Estimates from a network trained on simulations for known or invented materials (not calculations):

Task: estimate the ML-DFT-r2SCAN result for Ba2NiAuIn4 (#38).
Answer: real part of the dielectric constant at a wavelength of 633 nm -0.2

Task: estimate the ML-DFT-r2SCAN result for CaRu4Sb12 skutterudite.
Answer: real part of the dielectric constant at a wavelength of 633 nm 21.5